{"compound": "Pb₃SSe₂", "space_group": "Pnma", "system": "for T = 300 K", "method": "ML-DFT-r2SCAN", "isochoric heat capacity per unit volume [MJ/(m³ K)]": 1.43}
{"compound": "Ba₂LuO₁₀SnTa₂", "space_group": "C2/c", "system": "for T = 300 K", "method": "ML-DFT-r2SCAN", "isochoric heat capacity per unit volume [MJ/(m³ K)]": 2.32}
{"compound": "Cl₆I₉Lu₃Sc₂", "space_group": "R3̄", "system": "for T = 300 K", "method": "ML-r2SCAN+rVV10", "isochoric heat capacity per unit volume [MJ/(m³ K)]": 1.09}
{"compound": "KBa2SbS5", "space_group": "R32", "system": "at 300 K", "method": "ML-r2SCAN+rVV10", "isochoric heat capacity per unit volume [MJ/(m³ K)]": 1.34}
{"compound": "MgS₂Zn", "space_group": "Pna2₁", "system": "for T = 300 K", "method": "ML-r2SCAN+rVV10", "isochoric heat capacity per unit volume [MJ/(m³ K)]": 1.75}
{"compound": "Cs2CeBr4F2", "space_group": "C2/m", "system": "at 300 K", "method": "ML-r2SCAN+rVV10", "isochoric heat capacity per unit volume [MJ/(m³ K)]": 1.24}
{"compound": "BiFe₃O₆", "space_group": "C2", "system": "for T = 300 K", "method": "ML-DFT-r2SCAN", "isochoric heat capacity per unit volume [MJ/(m³ K)]": 2.55}
{"compound": "(NO2)SbF6", "space_group": "Cmmm", "system": "at 300 K", "method": "ML-DFT-r2SCAN", "isochoric heat capacity per unit volume [MJ/(m³ K)]": 2.19}
{"compound": "As₂OSr₃Zn", "space_group": "P4/mmm", "system": "for T = 300 K", "method": "ML-DFT-r2SCAN", "isochoric heat capacity per unit volume [MJ/(m³ K)]": 1.59}
{"compound": "Cu3V2O6", "space_group": "C2/m", "system": "at 300 K", "method": "ML-r2SCAN+U", "isochoric heat capacity per unit volume [MJ/(m³ K)]": 2.71}
{"compound": "rhombohedral FHoO", "system": "for T = 300 K", "method": "ML-DFT-r2SCAN", "isochoric heat capacity per unit volume [MJ/(m³ K)]": 2.68}
{"compound": "BeCLi₂O₄", "space_group": "P1̄", "system": "for T = 300 K", "method": "ML-DFT-r2SCAN", "isochoric heat capacity per unit volume [MJ/(m³ K)]": 2.78}
{"compound": "In₂O₅S₂Sr₆Te₂", "space_group": "C2/m", "system": "for T = 300 K", "method": "ML-r2SCAN+rVV10", "isochoric heat capacity per unit volume [MJ/(m³ K)]": 1.65}
{"compound": "AgInSe₂", "space_group": "I4̄2d", "system": "for T = 300 K", "method": "ML-r2SCAN+rVV10", "isochoric heat capacity per unit volume [MJ/(m³ K)]": 1.44}
{"compound": "Ba₂Gd₂O₁₁Ta₂Zn", "space_group": "Pnma", "system": "for T = 300 K", "method": "ML-DFT-r2SCAN", "isochoric heat capacity per unit volume [MJ/(m³ K)]": 2.47}
{"compound": "MgCd2O3", "space_group": "P-3m1", "system": "at 300 K", "method": "ML-DFT-r2SCAN", "isochoric heat capacity per unit volume [MJ/(m³ K)]": 2.99}
{"compound": "Cu₂MgS₂Se₂Si", "space_group": "Fmm2", "system": "for T = 300 K", "method": "ML-DFT-r2SCAN", "isochoric heat capacity per unit volume [MJ/(m³ K)]": 1.84}
{"compound": "BaIrO₆Y₂", "space_group": "P2₁/c", "system": "for T = 300 K", "method": "ML-DFT-r2SCAN", "isochoric heat capacity per unit volume [MJ/(m³ K)]": 2.38}
{"compound": "Hf₂InNO₄", "space_group": "Cmcm", "system": "for T = 300 K", "method": "ML-DFT-r2SCAN", "isochoric heat capacity per unit volume [MJ/(m³ K)]": 2.30}
{"compound": "AgInSSe", "space_group": "I2₁2₁2₁", "system": "for T = 300 K", "method": "ML-DFT-r2SCAN", "isochoric heat capacity per unit volume [MJ/(m³ K)]": 1.50}
{"compound": "BeO₂Sn", "space_group": "Cc", "system": "for T = 300 K", "method": "ML-DFT-r2SCAN", "isochoric heat capacity per unit volume [MJ/(m³ K)]": 2.26}
{"compound": "GeNiO₅Ti", "space_group": "P1̄", "system": "for T = 300 K", "method": "ML-r2SCAN+U", "isochoric heat capacity per unit volume [MJ/(m³ K)]": 2.77}
{"compound": "In₂P₄Ra₃", "space_group": "C2/c", "system": "for T = 300 K", "method": "ML-r2SCAN+rVV10", "isochoric heat capacity per unit volume [MJ/(m³ K)]": 1.25}
{"compound": "CrF₆Mn₂", "space_group": "P4₂/mnm", "system": "for T = 300 K", "method": "ML-r2SCAN+U", "isochoric heat capacity per unit volume [MJ/(m³ K)]": 2.75}
{"compound": "CoO₃Te", "space_group": "Pnma", "system": "for T = 300 K", "method": "ML-r2SCAN+U", "isochoric heat capacity per unit volume [MJ/(m³ K)]": 2.73}
{"compound": "As₁₂Ga₆GeSn₂Zn₃", "space_group": "I4̄2m", "system": "for T = 300 K", "method": "ML-DFT-r2SCAN", "isochoric heat capacity per unit volume [MJ/(m³ K)]": 1.66}
{"compound": "CuO₇RuY₂", "space_group": "Imma", "system": "for T = 300 K", "method": "ML-r2SCAN+U", "isochoric heat capacity per unit volume [MJ/(m³ K)]": 2.81}
{"compound": "BaO₃Pt₂", "space_group": "I4₁/amd", "system": "for T = 300 K", "method": "ML-DFT-r2SCAN", "isochoric heat capacity per unit volume [MJ/(m³ K)]": 2.12}
{"compound": "As₂BK₃", "space_group": "C2/c", "system": "for T = 300 K", "method": "ML-r2SCAN+rVV10", "isochoric heat capacity per unit volume [MJ/(m³ K)]": 1.24}
{"compound": "Se₄TeZn₅", "space_group": "I4̄", "system": "for T = 300 K", "method": "ML-DFT-r2SCAN", "isochoric heat capacity per unit volume [MJ/(m³ K)]": 1.66}
{"compound": "HfSnSeS3", "space_group": "Cmcm", "system": "at 300 K", "method": "ML-r2SCAN+rVV10", "isochoric heat capacity per unit volume [MJ/(m³ K)]": 1.62}
{"compound": "Mn(HfF6)2", "space_group": "P-1", "system": "at 300 K", "method": "ML-r2SCAN+rVV10", "isochoric heat capacity per unit volume [MJ/(m³ K)]": 2.69}